Estimates, from a fitted model

ML-estimated ionization energy [eV]:
K$_6$ZnSb$_4$I$_{18}$Br$_2$: 6.09
CsRb$_2$As: 1.77
O0.05Cu0.95CSNI0.04: 5.65
Sn$_{1.44}$Zn$_{0.56}$N$_2$: 5.34
Si0.94Ga0.06: 5.11
Al$_2$Zn$_3$Sb$_2$P$_2$: 5.15
Sn$_{0.05}$Pb$_{0.95}$CSNF: 7.07
K3As2I9: 5.88
I$_3$Sc (P2$_1$/c): 6.57
AsCl$_5$ (arsenic(V) chloride): 8.31
Cu$_{1.6}$Li$_{0.4}$GeS$_3$: 5.67
CsC3HgN3O3: 7.29
As$_{0.81}$P$_{0.19}$ (Cmce): 4.94
CH$_6$NTiBr$_3$ (Pc): 6.24
CaCuSeF: 4.80
RbAg$_3$I$_4$: 6.20
CdO$_{0.1}$S$_{0.9}$: 7.13
Ba$_3$P$_3$N$_7$ (P2/c): 3.59
Y$_2$Se$_3$ (yttrium sesquiselenide): 5.80
SnH$_5$SI$_3$N$_2$: 5.73
ZnH$_{16}$C$_4$Se$_4$N$_8$Cl$_2$: 6.53
KCl0.8I0.2: 7.44
YbBr: 3.87
CH6NPtCl3: 6.89